formula; theory; remark; electron barrier [eV]
OsO2 on Ge(110); ML-r2SCAN with HSE06 band edges; this method failed a lab check; 0.39
6H-SiC (000-1)/MoNi3 interface; ML-r2SCAN with HSE06 band edges; this method failed a lab check; 1.19
6H-SiC (0001)/Ti3Ir interface; ML-r2SCAN with HSE06 band edges; this method failed a lab check; 0.61
LaPd5 on AlGaSb2(110); ML-r2SCAN with HSE06 band edges; this method failed a lab check; 0.48
Si (001)/AuAl2 interface; ML-r2SCAN with HSE06 band edges; this method failed a lab check; 0.68
F-terminated diamond (001)/VIr3 interface; ML-r2SCAN with HSE06 band edges; this method failed a lab check; 1.39
4H-SiC (000-1)/V3Rh interface; ML-r2SCAN with HSE06 band edges; this method failed a lab check; 1.40
Ca5Ge3 on O-terminated diamond(001); ML-r2SCAN with HSE06 band edges; this method failed a lab check; 3.78